Within ML-r²SCAN+rVV10 with HSE06 band edges, MgPd(110) on ScNbO4(010) (remark: this method failed a lab check) is found to have an electron barrier of 0.78 eV.

TbHg(100) on Dy2O3(110) was studied in ML-r²SCAN+rVV10 with HSE06 band edges (remark: this method failed a lab check; 4f levels left out), where its electron barrier equals 0.69 eV.

Within ML-r²SCAN+rVV10 with HSE06 band edges, ZrC(100) on LaScO3(001) (remark: this method failed a lab check) is found to have an electron barrier of 2.66 eV.

NiSi(111) on GaSb(100) was studied in ML-r²SCAN+rVV10 with HSE06 band edges (remark: this method failed a lab check), where its electron barrier equals 0.55 eV.

Within ML-r²SCAN+rVV10 with HSE06 band edges, Sn(100) on Sc2Te3(001) (remark: this method failed a lab check) is found to have an electron barrier of 0.25 eV.

Within ML-r²SCAN+rVV10 with HSE06 band edges, Al(100) on RbF(100), lattice match 2 (remark: this method failed a lab check) is found to have an electron barrier of 2.63 eV.

Within ML-r²SCAN+rVV10 with HSE06 band edges, P4/mmm CoPt(001) on P4/ncc Sr3SiO5(100) (remark: this method failed a lab check) is found to have an electron barrier of 3.30 eV.

ThGe(100) on NbO2(101) was studied in ML-r²SCAN+rVV10 with HSE06 band edges (remark: this method failed a lab check), where its electron barrier equals 0.35 eV.

Within ML-r²SCAN+rVV10 with HSE06 band edges, Au(100) on Bi2S3(100) (remark: this method failed a lab check) is found to have an electron barrier of -0.01 eV.

Fm-3m Co2MnSi(111) on P-1 In4Sn3O12(001), fit 2 was studied in ML-r²SCAN+rVV10 with HSE06 band edges (remark: this method failed a lab check), where its electron barrier equals -0.46 eV.

Within ML-r²SCAN+rVV10 with HSE06 band edges, tetragonal YSi2(001) on BaTe2(101) (remark: this method failed a lab check) is found to have an electron barrier of 0.94 eV.

Within ML-r²SCAN+rVV10 with HSE06 band edges, Ta2Ni(110) on hexagonal CdSe(0001)A (remark: this method failed a lab check) is found to have an electron barrier of -0.13 eV.

Within ML-r²SCAN+rVV10 with HSE06 band edges, HoHg(111) on Cu2MgSiS4(010) (remark: this method failed a lab check; 4f levels left out) is found to have an electron barrier of 1.24 eV.

Within ML-r²SCAN+rVV10 with HSE06 band edges, TaMoN(001) on AlP(110) (remark: this method failed a lab check) is found to have an electron barrier of 0.91 eV.

Within ML-r²SCAN+rVV10 with HSE06 band edges, Pnma Fe3C(110) on R-3m RbTbSe2(10-14) (remark: this method failed a lab check; 4f levels left out) is found to have an electron barrier of 0.86 eV.

Within ML-r²SCAN+rVV10 with HSE06 band edges, HoHg(100) on NaBiO3(0001) (remark: this method failed a lab check; 4f levels left out) is found to have an electron barrier of -0.66 eV.

Within ML-r²SCAN+rVV10 with HSE06 band edges, Os(10-10) on B(10-11) (remark: this method failed a lab check) is found to have an electron barrier of 1.48 eV.

Within ML-r²SCAN+rVV10 with HSE06 band edges, Fm-3m Au(110) on R-3m CuGaO2(01-12) (remark: this method failed a lab check) is found to have an electron barrier of 1.04 eV.

Within ML-r²SCAN+rVV10 with HSE06 band edges, Zn(0001) on tetragonal BaTiO3(100) (remark: this method failed a lab check) is found to have an electron barrier of 0.13 eV.

PdTe(10-10) on MgAs4(100) was studied in ML-r²SCAN+rVV10 with HSE06 band edges (remark: this method failed a lab check), where its electron barrier equals 0.95 eV.

bcc W(110) on RbHoO2(10-14) was studied in ML-r²SCAN+rVV10 with HSE06 band edges (remark: this method failed a lab check; 4f levels left out), where its electron barrier equals 1.45 eV.

Ti3O(0001) on CsBr(100) was studied in ML-r²SCAN+rVV10 with HSE06 band edges (remark: this method failed a lab check), where its electron barrier equals 1.33 eV.

Within ML-r²SCAN+rVV10 with HSE06 band edges, Pm-3m YAg(111) on Cmcm DyCl3(010), fit 2 (remark: this method failed a lab check; 4f levels left out) is found to have an electron barrier of 0.24 eV.

C2/c Cu6Sn5(001) on P63/mmc ScAl3C3(0001) was studied in ML-r²SCAN+rVV10 with HSE06 band edges (remark: this method failed a lab check), where its electron barrier equals 0.60 eV.

Fm-3m Th(100) on Fddd Ag2SeO4(001) was studied in ML-r²SCAN+rVV10 with HSE06 band edges (remark: this method failed a lab check), where its electron barrier equals 0.02 eV.

Within ML-r²SCAN+rVV10 with HSE06 band edges, LaCu2(10-11) on Ba2ZnO3(001) (remark: this method failed a lab check) is found to have an electron barrier of 0.73 eV.

LaCu2(10-11) on trigonal GeO2(10-11) was studied in ML-r²SCAN+rVV10 with HSE06 band edges (remark: this method failed a lab check), where its electron barrier equals 0.28 eV.

Within ML-r²SCAN+rVV10 with HSE06 band edges, Zr2InN(0001) on La2GeI2(0001) (remark: this method failed a lab check) is found to have an electron barrier of -0.04 eV.

MoP(10-10) on GaSb(110), lattice match 2 was studied in ML-r²SCAN+rVV10 with HSE06 band edges (remark: this method failed a lab check), where its electron barrier equals 0.33 eV.

Within ML-r²SCAN+rVV10 with HSE06 band edges, Pt2Si(101) on AlAs(110) (remark: this method failed a lab check) is found to have an electron barrier of 1.01 eV.

Sb(0001) on GaAs(111)A, lattice match 2 was studied in ML-r²SCAN+rVV10 with HSE06 band edges (remark: this method failed a lab check), where its electron barrier equals 0.85 eV.

Within ML-r²SCAN+rVV10 with HSE06 band edges, Cmcm YGe3(001) on I41/a CaZnF4(112) (remark: this method failed a lab check) is found to have an electron barrier of 1.57 eV.